These calculated values have been blurred a little, so none is exact

diamond cubic Si, Pt_Si–Se_Si complex by approximate hybrid DFT (HSE06) → charge-state transition level (+1/+2) referenced to the VBM 0.31 eV
2H-MoS2 (P63/mmc), F on S's site next to a vacancy of S by approximate hybrid DFT (HSE06) → binding energy ((F_S–V_S)^{-1} formed from F_S^{0} + V_S^{-1}, positive if bound) 0.08 eV